Surrogate-model predictions

Calculations on the 1NN complex of the Fe-on-Al substitution with W substituting for Al in alpha-Al2O3 (space group R-3c) with estimated HSE06 (remark: shallow levels aren't counted) yield a +2/+1 level, VBM-referenced of 3.18 eV.
With ML-estimated HSE06, we obtain for the first-neighbour pair formed by interstitial Ni and a vacancy on the Si sublattice in 4H-SiC (remark: shallow levels aren't counted) a ε(-1/-2) above the valence band maximum of 2.11 eV.
Calculations on a beryllium interstitial next to an extra, interstitial carbon atom in diamond cubic Si with surrogate HSE06 (remark: shallow levels aren't counted) yield a (+1/0) level measured from the valence band maximum of 0.56 eV.
Calculations on Be at an interstitial site in the first coordination shell of the Ga_C substitutional defect in C (space group Fd-3m) with surrogate HSE06 (remark: shallow levels aren't counted) yield a transition level above valence band (0/-1) of 4.72 eV.
With estimated HSE06, we obtain for the Ba_Si-Zn_Si pair in α-quartz SiO2 (remark: shallow levels aren't counted) a ε(-2/-3) above the valence band maximum of 4.43 eV.
Calculations on Re on Zr's site next to interstitial O in monoclinic ZrO2 with ML-HSE06 (remark: shallow levels aren't counted) yield a -2/-3 ionization level above the VBM of 5.13 eV.
Calculations on the nearest-neighbour configuration of the Sr-on-Ga substitution and the O_i defect in InGaZnO4 (space group P2/m) (an ordered alloy) with ML-HSE06 (remark: shallow levels aren't counted) yield a +1/0 thermodynamic level (from VBM) of 0.56 eV.
Calculations on a nearest-neighbor pair of substitutional niobium on the hafnium sublattice and copper replacing a hafnium atom in monoclinic HfO2 (space group P21/c) with ML-estimated HSE06 (remark: shallow levels aren't counted) yield a transition level above valence band (+1/0) of 0.73 eV.
Calculations on the S_N substitutional defect in the first coordination shell of Be on the Si sublattice in Si2N2O (space group Cmc21) with surrogate HSE06 (remark: shallow levels aren't counted) yield a location of ε(-1/-3) above the valence band edge of 6.53 eV.
With ML-HSE06, we obtain for the nearest-neighbour pair of one Na atom in an interstitial position and an empty Ga lattice site in wurtzite GaN (space group P63mc) (remark: shallow levels aren't counted) a thermodynamic charge transition level (0/-1) from the valence band of 1.07 eV.
Calculations on the nearest-neighbour configuration of substitutional Ge on the Zr site and Hf on the O sublattice in Hf0.5Zr0.5O2 in hafnia's polar orthorhombic form, with Hf and Zr in alternate (001) planes with ML-predicted HSE06 (remark: shallow levels aren't counted) yield a thermodynamic +2/0 level above the valence band of 3.78 eV.
With surrogate HSE06, we obtain for a nearest-neighbor pair of F in place of one O atom and Be substituting for In in bixbyite In2O3 (remark: shallow levels aren't counted) an energy of the +1/0 transition above the valence band top of 0.75 eV.
Calculations on the S-on-O substitution in the first coordination shell of an interstitial Be atom in β-Ga2O3 with ML-predicted HSE06 (remark: shallow levels aren't counted) yield a E(+4/+2) − E_VBM of 1.1 eV.
With ML-estimated HSE06, we obtain for Be occupying one La site and interstitial Cr side by side in hexagonal La2O3 (space group P-3m1) (remark: shallow levels aren't counted) a transition level above valence band (+5/+3) of 0.67 eV.